Neural-network predictions for materials that may not exist (not calculations).

Zr2NaO6 (C2/c) was studied in ML-r2SCAN+U shifted to the HSE06 gap, where its limiting efficiency of a 0.5-micrometre-thick solar cell based on the direct absorption spectrum equals 0.1 %.
Within ML-r2SCAN, Mg2In3VS8 (R-3m) is found to have a vib. free energy (298 K) of -4 meV atom⁻¹.
Ca2SmBiO6 (R3) was studied in ML-r2SCAN, where its hole eff. mass (ab plane) equals 5.0 m₀.
NaTlCo2F8 (sodium thallium cobalt fluoride) (No. 29) was studied in ML-r2SCAN+U, where its estimated SOC-corrected band gap equals 1.71 eV.